Predictions of a model fitted to DFT for materials that may not exist (not first-principles results).

Calculations on the Ni(001)–Mo-terminated CuAl2-type Mo2B(001) interface with ML-r²SCAN+rVV10 (remark: this method failed a lab check) yield a work of separation W_sep of 5.39 J/m². Calculations on CoSnSi2 (C2) with ML-r²SCAN yield a ħω_p of 3.12 eV. Calculations on ordered Ba0.25Ca0.75In2O4 (I41/a) with ML-r²SCAN yield a hole effective mass mh* of 6.5 m₀. With ML-PBEsol+SOC, we obtain for Bi6Sn3P2 (Im-3m) a room-temperature resistivity of 51 μΩ-cm.